Approximate values: calculated results with some random noise added.

Result for a defect pair of aluminum at the gallium position and carbon at the nitrogen position in hexagonal GaN, approximate HSE06 hybrid DFT level, binding energy Eb (neutral defects, positive if bound): -0.01 eV.
For a defect pair of lanthanum at the calcium position and yttrium at the calcium position in cubic CaF2 (Fm-3m, cubic) (remark: the host may rearrange around La_Ca–Y_Ca(0)), the binding energy Eb (neutral defects, positive if bound) at the approximate HSE06 hybrid DFT level of theory is 1.07 eV.
Within the approximate HSE06 hybrid DFT approximation, the binding energy Eb (neutral defects, positive if bound) for Zr on Sc's site next to Zr on Sc's site in cubic Sc2O3 (Ia-3) takes the value about 1.06 eV.
Approximate HSE06 hybrid DFT puts the binding energy Eb (neutral defects, positive if bound) for F on O's site next to a vacancy of Hf in HfO2 (Pca21) (remark: the host may rearrange around F_O–v_Hf(0); F_O–v_Hf can rearrange into a lower defect; v_Hf(0) can rearrange into a lower defect; the host may rearrange around v_Hf(0); v_Hf can rearrange into a lower defect) at about 5.0 eV.
If approximate HSE06 hybrid DFT is used for a defect pair of selenium at the phosphorus position and selenium at the phosphorus position in zinc-blende InP (F-43m, cubic), the resulting binding energy Eb (neutral defects, positive if bound) is -0.87 eV.
Estimated binding energy Eb (neutral defects, positive if bound) for a defect pair of germanium at the lanthanum position and the lanthanum vacancy in hexagonal La2O3 (P-3m1, trigonal) (remark: the host may rearrange around Ge_La–v_La(0); Ge_La–v_La can rearrange into a lower defect; the host may rearrange around v_La(0)) (approximate HSE06 hybrid DFT): 3.4 eV.
Approximate HSE06 hybrid DFT binding energy Eb (neutral defects, positive if bound) for a defect pair of beryllium at the gallium position and tin at the gallium position in cubic GaAs: 1.47 eV.
The approximate HSE06 hybrid DFT functional places the binding energy Eb (neutral defects, positive if bound) for F on N's site next to Mg on Ga's site in wurtzite GaN (P63mc) at about 3.14 eV.
The value we adopt for the approximate HSE06 hybrid DFT binding energy Eb (neutral defects, positive if bound) of a defect pair of hafnium at the silicon position and tin at the silicon position in quartz (SiO2) (P3221, trigonal) is 0.27 eV.
The short answer is that the approximate HSE06 hybrid DFT binding energy Eb (neutral defects, positive if bound) for B on Ge's site next to P on Ge's site in zinc-blende SiGe (F-43m, an ordered alloy) is about 1.04 eV.
